Estimated by a model fitted to DFT

LuPd(110) with a Nb5Si3(100) overlayer
functional: estimated r2SCAN+rVV10
interface separation energy: 2.95 J/m²

Ag2ZnSnS4(001) with a Bi3Se4(0001) overlayer
functional: estimated r2SCAN+rVV10
remark: this method failed a lab check: work of separation
interface separation energy: 0.35 J/m²

FeAs2(101) with a hexagonal NbN(10-10) overlayer
functional: estimated r2SCAN+rVV10
remark: this method failed a lab check: work of separation
interface separation energy: 2.12 J/m²

SnO(001) with a SrRuO3(010) overlayer
functional: estimated r2SCAN+rVV10
remark: this method failed a lab check: work of separation
interface separation energy: 1.21 J/m²

I4/mcm Nb5Si3(110) on I41md NbAs(001)
functional: estimated r2SCAN+rVV10
interface separation energy: 5.06 J/m²

NbRu(101) with a ScSb(100) overlayer
functional: estimated r2SCAN+rVV10
interface separation energy: 2.52 J/m²

Fm-3m SrSe(100) on Fd-3m C(111)
functional: estimated r2SCAN+rVV10
interface separation energy: 1 J/m²

R-3m Sr3P2O8(01-12) on Fd-3m Bi2Sn2O7(110)
functional: estimated r2SCAN+rVV10
interface separation energy: 0.91 J/m²

Ga2Se3(010) with a CaTiO3(100) overlayer
functional: estimated r2SCAN+rVV10
interface separation energy: 1.04 J/m²

ScGe(001) with an Ir3Si(110) overlayer
functional: estimated r2SCAN+rVV10
interface separation energy: 4.56 J/m²

Bi2Te3(0001) with a HfSi2(010) overlayer
functional: estimated r2SCAN+rVV10
remark: this method failed a lab check: work of separation
interface separation energy: 1.32 J/m²

Ge(111) with a TaS2(0001) overlayer
functional: estimated r2SCAN+rVV10
remark: this method failed a lab check: work of separation
interface separation energy: 1.05 J/m²